Estimated by a model fitted to DFT

With ML-r2SCAN+rVV10, we obtain for Ba$_3$P$_4$(110) covered by TbTe(100) (remark: this method failed a lab check: work of separation) a work of interfacial separation of 0.73 J/m².
Calculations on Li(110) on top of Ca-terminated orthorhombic perovskite-structured CaZrO$_3$(010) with ML-r2SCAN+rVV10 (remark: this method failed a lab check: a work of adhesion's change between two substrates) yield a work of separation (WoS) of 0.99 J/m².
With ML-r2SCAN+rVV10, we obtain for YPt$_3$(110) covered by BaAg$_5$(0001) a work of interfacial separation of 3.03 J/m².
With ML-r2SCAN+rVV10, we obtain for Ti$_2$AlC(0001) covered by TiSe$_2$(0001) a work of interfacial separation of 2.9 J/m².
Calculations on Fd-3m Ge(100) on P63/mmc BN(0001) with ML-r2SCAN+rVV10 yield a work of interfacial separation of 0.29 J/m².
Calculations on Li$_2$Te(110) covered by YbIn(110) with ML-r2SCAN+rVV10 (remark: this method failed a lab check: work of separation) yield a work of interfacial separation of 0.81 J/m².
Calculations on NdCd(110) covered by HoMg(110) with ML-r2SCAN+rVV10 yield a work of interfacial separation of 2.18 J/m².
With ML-r2SCAN+rVV10, we obtain for TaS$_2$(0001) covered by NdS(100) a work of interfacial separation of 1.63 J/m².